Predictions of a model fitted to DFT for known or invented materials:

Q: What does ML-r²SCAN+U and HSE06 give for Y3CoS6 (Cmc21)?
A: The static dielectric constant is 13.8.

Task: estimate the ML-r²SCAN+U and HSE06 result for Ca2(OH)3Cl (C2/m).
Answer: static dielectric constant 7.8

Task: estimate the ML-r²SCAN and r²SCAN+rVV10 result for tetragonal silicon phosphide (SiP) (P4_2/m, No. 84).
Answer: static dielectric constant 8.8

Q: What does ML-r²SCAN+U and HSE06 give for cubic Ni2Ge2PdPtF18 (Pa-3, No. 205)?
A: The static dielectric constant is 5.06.

Task: estimate the ML-r²SCAN+U and HSE06 result for rhombohedral Ce(HCaO2)3 (R3m, No. 160).
Answer: static dielectric constant 14.8

Task: estimate the ML-r²SCAN and r²SCAN+rVV10 result for orthorhombic Ba(OH)2·H2O (Pmc2_1, No. 26).
Answer: static dielectric constant 8.4

Q: What does ML-r2SCAN give for Y7BMo2O18 (P63mc)?
A: The static dielectric constant is 16.4.

Q: What does ML-r2SCAN give for Zr2Pd2AlSb (I-42d)?
A: The static dielectric constant is 23.3.

Task: estimate the ML-r²SCAN+U, with HSE06's ε∞ result for Sr6InCu7O11 (C2/m).
Answer: static dielectric constant 9.4

Task: estimate the ML-HSEsol result for Y(SH)S (P21/m).
Answer: static dielectric constant 10.9

Task: estimate the ML-r²SCAN+U, with HSE06's ε∞ result for rhombohedral Bi2CuNiO6 (R3, No. 146).
Answer: static dielectric constant 28.9

Q: What does ML-r2SCAN give for rhombohedral Lu2ZnSnO6 (R3, No. 146)?
A: The static dielectric constant is 15.4.

Task: estimate the ML-r²SCAN and r²SCAN+rVV10 result for RbAuBr3 (C2/m).
Answer: static dielectric constant 14.9

Task: estimate the ML-r²SCAN and r²SCAN+rVV10 result for monoclinic Ba3Sr3Sn2Se2S8 (P2_1/m, No. 11).
Answer: static dielectric constant 13.4

Q: What does ML-r2SCAN give for tetragonal SnGeSi2 (I-42d, No. 122)?
A: The static dielectric constant is 14.3.

Q: What does ML-HSE06 give for triclinic C15H14O2S (P-1, No. 2)?
A: The static dielectric constant is 3.78.

Task: estimate the ML-r²SCAN+U and HSE06 result for Co3MnO4 (Pmn21).
Answer: static dielectric constant 9.1

Q: What does ML-r2SCAN give for monoclinic dipotassium oxalate (K2C2O4) (P2_1/c, No. 14)?
A: The static dielectric constant is 5.41.

Task: estimate the ML-r2SCAN result for orthorhombic LaGaH30C36N6 (Pnma, No. 62).
Answer: static dielectric constant 4.16

Q: What does ML-r2SCAN give for cubic Ba8SbP7 (F-43m, No. 216)?
A: The static dielectric constant is 16.2.

Task: estimate the ML-HSE06+D3 result for cubic HfGe (F-43m, No. 216).
Answer: static dielectric constant 18.7

Q: What does ML-r2SCAN give for monoclinic BiKO2 (P2_1/m, No. 11)?
A: The static dielectric constant is 12.2.

Q: What does ML-r²SCAN+U+rVV10 and HSE06 give for hexagonal RbVBr3 (P6_3/mmc, No. 194)?
A: The static dielectric constant is 7.4.

Task: estimate the ML-r2SCAN result for MgHgS2 (C2/c).
Answer: static dielectric constant 10.7

Task: estimate the ML-r2SCAN result for orthorhombic CaAl4Ga4Te2Se6S4 (Pnma, No. 62).
Answer: static dielectric constant 8.8

Q: What does ML-r²SCAN and HSE06 give for monoclinic MgAg(CO3)2 (C2/c, No. 15)?
A: The static dielectric constant is 9.2.

Task: estimate the ML-r²SCAN and r²SCAN+rVV10 result for orthorhombic Mg2Cd3TeS4 (Cmc2_1, No. 36).
Answer: static dielectric constant 8.2

Q: What does ML-r2SCAN give for tetragonal Pb2MnO4 (P4_2/mbc, No. 135)?
A: The static dielectric constant is 17.8.

Task: estimate the ML-r²SCAN and HSE06 result for orthorhombic Sr2Cu3O5 (Cmmm, No. 65).
Answer: static dielectric constant 11.5

Task: estimate the ML-r2SCAN result for orthorhombic KNaYNbO5 (Pna2_1, No. 33).
Answer: static dielectric constant 12.4

Q: What does ML-r²SCAN+U and HSE06 give for CuMg14NiS16 (P4/mmm)?
A: The static dielectric constant is 15.0.

Q: What does ML-r2SCAN give for monoclinic rubidium dimolybdate (Rb2Mo2O7) (C2/c, No. 15)?
A: The static dielectric constant is 6.32.